A fitted model's guesses for materials that may not exist

| Crystal | Symmetry | Method | Remark | Estimated Eg [eV] |
|---|---|---|---|---|
| SrAgGaSe3 | No. 11 | ML-hybrid DFT (HSE06) | - | 1.10 |
| ordered Rb2Sn0.5Ge0.5I3Br2 | No. 1 | ML-hybrid DFT (HSE06) | - | 2.40 |
| NaLaSiS4 | No. 4 | ML-hybrid DFT (HSE06) | - | 3.71 |
| ordered SrHf0.5Ti0.5SnO4 | No. 9 | an ML model of an optimally tuned hybrid with spin-orbit coupling | - | 3.17 |
| Na2Mg6(CO3)7 | No. 165 | ML-hybrid DFT (HSE06) | - | 6.93 |
| SnCl4·3H2O | P21/c | ML-hybrid DFT (HSE06) | - | 4.71 |
| LaSc2As3 | No. 71 | ML-hybrid DFT (HSE06) | - | 0.00 |
| EuPO3 | No. 62 | ML-hybrid DFT (HSE06) | - | 2.86 |
| CaPdSn2O6 | No. 65 | ML-hybrid DFT (HSE06) | - | 2.09 |
| ordered Nb3SnSe3.6S2.4 | No. 156 | ML-hybrid DFT (HSE06) | - | 0.00 |
| C6H13N3Se11P2Zn2 | No. 2 | ML-hybrid DFT (HSE06) | - | 2.67 |
| Tl4HfF7 | No. 12 | ML-hybrid DFT (HSE06) | - | 1.39 |
| Pd3Cu2Ir2 | No. 12 | ML-hybrid DFT (HSE06) | - | 0.00 |
| NaTlCeS3 | No. 11 | ML-hybrid DFT (HSE06) | - | 1.42 |
| CsSr2IO6 | No. 148 | ML-hybrid DFT (HSE06) | - | 4.57 |
| CoTaTe2 | No. 60 | ML-HSE06+D3 | - | 0.00 |
| Ba2Bi2ZnTi3O12 | No. 5 | ML-hybrid DFT (HSE06) | - | 3.94 |
| Na12Zr3Zn4Sb7 | No. 51 | ML-hybrid DFT (HSE06) | - | 0.00 |
| BeMgGe2As4 | Cc | ML-hybrid DFT (HSE06) | - | 1.12 |
| K2Er2Ga2TeO10 | No. 14 | ML-hybrid DFT (HSE06) | 4f levels left out | 4.41 |
| Gd2PaV2AsO11 | P21/m | ML-hybrid DFT (HSE06) | - | 2.55 |
| CsRb2Li3Sn2GeO6 | No. 14 | ML-GW (G0W0@r2SCAN) | - | 3.98 |
| CsGdMgS3 | No. 63 | ML-hybrid DFT (HSE06) | - | 3.91 |
| Cu2CoScO5 | No. 4 | ML-hybrid DFT (HSE06) | - | 2.37 |
| C18H12N6 | No. 2 | ML-hybrid DFT (HSE06) | - | 3.79 |
| SrHfSi3O9 | No. 188 | ML-hybrid DFT (HSE06) | - | 6.55 |
| TlIn6O9F3 | P1 | ML-hybrid DFT (HSE06) | - | 2.24 |
| CaMnScS4 | No. 15 | ML-hybrid DFT (HSE06) | - | 1.21 |
| Cs2ReO2Br4 | I4/mmm | ML-hybrid DFT (HSE06) | - | 2.62 |
| Ce3Sc6BeZn2N12 | No. 63 | ML-G0W0 with spin-orbit coupling | - | 1.29 |
| Rb3Ga7Au8Se2S21 | Ama2 | ML-HSE06+D3 | - | 2.24 |
| cadmium orthogermanate | No. 148 | ML-hybrid DFT (HSE06) | - | 2.97 |